ML-r²SCAN+rVV10 predicts that Im-3m K(110) on Fd-3m HfMo2(110) has a shortest film–substrate distance of 3.39 Å. ML-r²SCAN+rVV10 predicts that hexagonal TaS₂ (0001) on top of tetragonal Ba₂ZnN₂ (001) has a shortest film–substrate distance of 3.15 Å. ML-r²SCAN+rVV10 predicts that P-31m PbSb2O6(10-11) on Fm-3m Cu(110), fit 4 has a shortest film–substrate distance of 1.91 Å. ML-r²SCAN+rVV10 predicts that orthorhombic LaYO₃ (100) on top of tetragonal SnO₂ (100) has a shortest film–substrate distance of 1.98 Å. ML-r²SCAN+rVV10 gives cubic YPt₃ (100) on top of tetragonal TaP (001) a shortest film–substrate distance of 2.54 Å. ML-r²SCAN+rVV10 predicts that orthorhombic HfSi (001) on top of cubic NbC (100) has a shortest film–substrate distance of 2.08 Å. ML-r²SCAN+rVV10 predicts that tetragonal FeGa₃ (111) on top of rhombohedral Ca₂AsI (0001) has a shortest film–substrate distance of 2.63 Å. ML-r²SCAN+rVV10 gives P42/mnm RuO2(110) on Fm-3m TbTe(100) a shortest film–substrate distance of 2.05 Å. ML-r²SCAN+rVV10 gives cation-ordered rock-salt Li₃NbO₄ (100) on top of tetragonal Hf₃Ge₂ (100) a shortest film–substrate distance of 2.05 Å. ML-r²SCAN+rVV10 gives orthorhombic Nb₂C (100) on top of cubic CdF₂ (111) a shortest film–substrate distance of 2.09 Å. ML-r²SCAN+rVV10 gives cubic Fe (110) on top of tetragonal SrNb₄O₆ (001) a shortest film–substrate distance of 2.14 Å. ML-r²SCAN+rVV10 gives hexagonal BeO (10-10) on top of triclinic Nb₂Se₉ (010) a shortest film–substrate distance of 2.48 Å. ML-r²SCAN+rVV10 predicts that monoclinic ZnSiO₃ (110) on top of tetragonal GeO₂ (110), lattice match 3 has a shortest film–substrate distance of 1.82 Å. ML-r²SCAN+rVV10 predicts that orthorhombic Zr₃AlN (001) on top of orthorhombic Au₂O₃ (110) has a shortest film–substrate distance of 1.86 Å. ML-r²SCAN+rVV10 gives P6/mmm YSi2(10-10) on C2/c BiVO4(010) a shortest film–substrate distance of 1.73 Å. ML-r²SCAN+rVV10 gives cubic NaCl (110) on top of monoclinic NdCuS₂ (001) a shortest film–substrate distance of 2.61 Å. ML-r²SCAN+rVV10 predicts that Cu3Au-type PaIr₃ (100) on top of cubic BaSnO₃ (110) has a shortest film–substrate distance of 2.10 Å. ML-r²SCAN+rVV10 predicts that rhombohedral InGaZnO₄ (11-20) on top of monoclinic Pt₃Si (11-1) has a shortest film–substrate distance of 1.71 Å. ML-r²SCAN+rVV10 predicts that orthorhombic FeAl₆ (001) on top of C15 YRh₂ (111), lattice match 3 has a shortest film–substrate distance of 2.38 Å. ML-r²SCAN+rVV10 predicts that P63/mmc BN(0001) on Ia-3 Dy2O3(110) has a shortest film–substrate distance of 2.26 Å. ML-r²SCAN+rVV10 predicts that P4/nmm LaSF(001) on Fm-3m Li2Te(111) has a shortest film–substrate distance of 2.41 Å. ML-r²SCAN+rVV10 predicts that cubic LaMg₂ (100) on top of monoclinic As₂S₃ (010) has a shortest film–substrate distance of 2.43 Å. ML-r²SCAN+rVV10 gives I4/mcm Ta2Ni(211) on R-3m RbDyO2(10-14) a shortest film–substrate distance of 1.96 Å. ML-r²SCAN+rVV10 gives cubic Cu₃TaS₄ (100) on top of orthorhombic Rh₂S₃ (100) a shortest film–substrate distance of 2.23 Å. ML-r²SCAN+rVV10 gives trigonal Ti₆O (10-10) on top of L12 VIr₃ (111) a shortest film–substrate distance of 2.43 Å. ML-r²SCAN+rVV10 gives Pmmn Ag3Sn(001) on P42/mnm GeO2(100) a shortest film–substrate distance of 2.28 Å. ML-r²SCAN+rVV10 gives fcc Al (111) on top of hexagonal NiSb (0001) a shortest film–substrate distance of 2.36 Å. ML-r²SCAN+rVV10 gives monoclinic HfO₂ (111) on top of cubic NbRuSb (110) a shortest film–substrate distance of 2.02 Å. ML-r²SCAN+rVV10 gives L12 VIr₃ (110) on top of C15 HfMo₂ (111), lattice match 2 a shortest film–substrate distance of 2.60 Å. ML-r²SCAN+rVV10 predicts that MAX-phase V₂GaC (0001) on top of orthorhombic CsS (010) has a shortest film–substrate distance of 2.29 Å. ML-r²SCAN+rVV10 gives Im-3m Ta(110) on I4/m Hf5Te4(110) a shortest film–substrate distance of 2.76 Å. ML-r²SCAN+rVV10 predicts that cubic TiIr₃ (100) on top of palmierite-type Ba₃V₂O₈ (0001) has a shortest film–substrate distance of 2.08 Å.